Estimates for ideal, clean interfaces

cubic La$_2$Hf$_2$O$_7$(110)/orthorhombic Na$_2$PtO$_2$(001) interface | ML-r2SCAN+rVV10 | interface separation energy 0.7 J/m²
CuAu(101) on Ti-ended Ti2AlC(0001) (211 MAX structure) | ML-r2SCAN+rVV10 (remark: this method has passed no lab check, and failed one on pairs that react) | work of interfacial separation per unit area 4 J/m²